Estimates for ideal, clean interfaces

Compound; Theory; Remark; Result
R-3 SbI3(01-12) on P-421m AgYTe2(101); ML-estimated r2SCAN+rVV10; -; ideal work of separation (W_sep) 0.75 J m-2
interface between Sr (111) and Ti-ended Ti2AlC (0001) (211 MAX type); ML-estimated r2SCAN+rVV10; this method has passed no lab check, and failed one on pairs that react; separation work 1.91 J m-2
Ni2Si (001) on a HfGe2 (010) substrate; ML-estimated r2SCAN+rVV10; -; ideal work of separation (W_sep) 3.59 J m-2
PdSb2 (111) on a MgB2 (0001) substrate; ML-estimated r2SCAN+rVV10; -; ideal work of separation (W_sep) 2.6 J m-2
Cu (111) on a Pd4Se (110) substrate; ML-estimated r2SCAN+rVV10; -; ideal work of separation (W_sep) 3.28 J m-2
InN (11-20) on a CsF (110) substrate; ML-estimated r2SCAN+rVV10; -; ideal work of separation (W_sep) 0.68 J m-2
WC (11-20) on a cubic La (100) substrate; ML-estimated r2SCAN+rVV10; -; ideal work of separation (W_sep) 3.41 J m-2
monoclinic Al2O3 (100) on a MnF2 (100) substrate; ML-estimated r2SCAN+rVV10; -; ideal work of separation (W_sep) 0.58 J m-2
interface between Sc (0001) and ScB2 (10−11) (aluminium diboride type); ML-estimated r2SCAN+rVV10; this method has passed no lab check, and failed one on pairs that react; separation work 3.09 J m-2
CdBr2 (0001) on a Mg2NF (100) substrate; ML-estimated r2SCAN+rVV10; -; ideal work of separation (W_sep) 0.35 J m-2
Pmmn TaNi3(100) on I41/amd YVO4(110); ML-estimated r2SCAN+rVV10; this method failed a lab check: work of separation; ideal work of separation (W_sep) 1.55 J m-2
InGaP2 (112) [zincblende (110)] on a LaOF (100) substrate; ML-estimated r2SCAN+rVV10; -; ideal work of separation (W_sep) 1.33 J m-2
Pm-3m SrHg(111) on Pm-3m Ni3Ge(111); ML-estimated r2SCAN+rVV10; -; ideal work of separation (W_sep) 2.01 J m-2
Au (110) on a KI (100) substrate; ML-estimated r2SCAN+rVV10; this method failed a lab check: work of separation; ideal work of separation (W_sep) 0.55 J m-2
Ti2AlN (10-10) on a BaPd (010) substrate; ML-estimated r2SCAN+rVV10; -; ideal work of separation (W_sep) 1.17 J m-2
interface between Pt (001) and LaGaO3 (010) (orthorhombic perovskite type); ML-estimated r2SCAN+rVV10; this method failed a lab check: a work of adhesion's change between two substrates; separation work 2.19 J m-2